{"formula": "Ti2CdN", "sg": "C2/m", "case": "neutral Ti vacancy, Ti-rich", "xc": "ML-DFT (r2SCAN)", "ΔE_f [eV]": 3.22}
{"formula": "Zn5TeS4", "sg": "I-4m2", "case": "neutral Zn vacancy, Zn-rich", "xc": "ML-DFT (r2SCAN)", "ΔE_f [eV]": 2.65}
{"formula": "MnSi (manganese monosilicide)", "sg": "P213, no. 198", "case": "neutral Mn monovacancy, Mn-rich chemical potentials", "xc": "ML-DFT (r2SCAN)", "ΔE_f [eV]": 1.83}
{"formula": "CuW3O8", "sg": "P21/c", "case": "neutral O vacancy, O-rich", "xc": "ML-DFT (r2SCAN)", "ΔE_f [eV]": 4.71}
{"formula": "ZnCN2 (zinc cyanamide)", "sg": "I-42d, no. 122", "case": "neutral C monovacancy, C-rich chemical potentials", "xc": "ML-DFT (r2SCAN)", "ΔE_f [eV]": 3.12}
{"formula": "HoZrRh", "sg": "I4/mmm", "case": "neutral Rh vacancy, Rh-rich", "xc": "ML-r2SCAN+rVV10", "ΔE_f [eV]": 2.84}
{"formula": "TlV2Mo2RhO12", "sg": "P-1", "case": "neutral O vacancy, O-rich", "xc": "ML-DFT (r2SCAN)", "ΔE_f [eV]": 3.63}
{"formula": "ordered CoAs0.5P0.5", "sg": "P21/m, no. 11", "case": "neutral As monovacancy, As-rich chemical potentials", "xc": "ML-DFT (r2SCAN)", "ΔE_f [eV]": 1.50}